Machine-learning estimates, not calculations

With ML-predicted hybrid DFT (HSE06), we obtain for interstitial Cu next to interstitial N in monoclinic HfO2 (P21/c) (remark: shallow levels aren't counted) a (2+/+) level relative to the valence band maximum of 2.17 eV.

Calculations on Be on Si's site next to Be on Si's site in α-quartz SiO2 (P3221) with ML-hybrid DFT (HSE06) (remark: shallow levels aren't counted) yield a (-/2-) level relative to the valence band maximum of 3.42 eV.

Calculations on the complex formed by an oxygen monovacancy and sulfur on the oxygen site in corundum (Al2O3) with surrogate hybrid DFT (HSE06) (remark: shallow levels aren't counted) yield a (+/0) level relative to the valence band maximum of 4.27 eV.